Output of a DFT surrogate (not calculations).

formula, symmetry, method, result
Al3Be2BO8, No. 11, ML-r²SCAN, E_CB2 − E_CB1 0.92 eV
Sc2Al2Zn2Si3Ge, Cmmm, ML-r²SCAN, imaginary dielectric function ε2 (interband only) at 0.5 eV 69